Surrogate-model predictions

SiC (F-43m), Cl migration by the vacancy mechanism, 3C, on Si's site, paired with a vacancy of Si, charge 0 / surrogate r2SCAN / diffusion barrier 4.64 eV
ZrO2 (P21/c), Co in interstitial configuration carrying total charge +1, monoclinic / estimated r2SCAN / hopping barrier for long-range diffusion 2.81 eV
diamond, Sn occupying one C site directly beside a single F interstitial / surrogate HSE06 / binding energy when E_F lies at the valence band's top 1.04 eV
β-Ga2O3, mobile interstitial Fe, q = +4 / ML-estimated r2SCAN / migration enthalpy 0.87 eV
Al2O3 (C2/m), Y on interstitial sites in charge state +1, θ-phase / surrogate r2SCAN / energy barrier for diffusion (excluding formation) 1.19 eV
CuAu-I ordered InGaAs2 (P-4m2), 1NN complex of the K-on-In substitution with a single Be atom replacing Ga, an ordered alloy / ML-estimated HSE06 / energy released by the reaction Be_Ga(-1) + K_In(-1) → Be_Ga–K_In(-2) 0.08 eV
YOF, interstitial Zr atom in the +4 charge state, rhombohedral / estimated r2SCAN / rate-limiting migration barrier 2.14 eV
cubic Sc2O3 (Ia-3), 1NN complex of F at an interstitial site with one Ca atom in place of a host Sc atom / ML-HSE06 / binding energy of the -1 complex 0.45 eV
GaSb (F-43m), La migration by the vacancy mechanism, zinc-blende, on Ga's site, paired with a vacancy of Ga, charge +3 / estimated r2SCAN / energy barrier for diffusion (excluding formation) 2.06 eV
ZrSiO4 (I41/amd), Ti on Zr's site next to interstitial vanadium (V, which isn't a vacancy) / ML-DFT-HSE06 (remark: shallow levels aren't counted) / (-/0) defect level above the top of the valence band 5.2 eV
La2O3 (P-3m1), mobile interstitial Pt [+1], hexagonal / ML-estimated r2SCAN / energy barrier for diffusion (excluding formation) 1.1 eV
monoclinic HfO2, barium atom occupying a hafnium site paired with beryllium in place of one hafnium atom / ML-estimated HSE06 / binding energy in the neutral charge state 2.59 eV
BeO (P63mc), +4 state of Hf atom at an interstitial site, wurtzite / ML-estimated r2SCAN / migration barrier 2.69 eV
rutile GeO2, complex of substitutional Mg on the Ge site and P substituting for O at nearest-neighbour separation / ML-HSE06 (remark: shallow levels aren't counted) / +1/-1 level below the conduction band minimum 1.4 eV
w-AlN, Ga on N's site next to interstitial Al / estimated HSE06 (remark: shallow levels aren't counted) / +5/+4 level, VBM-referenced 0.44 eV
SiGe, ordered as zinc blende (the real alloy is random), Sc substituting for Si next to an extra, interstitial Na atom / estimated HSE06 / binding energy (positive if they attract) (Fermi level at mid-gap) 0.52 eV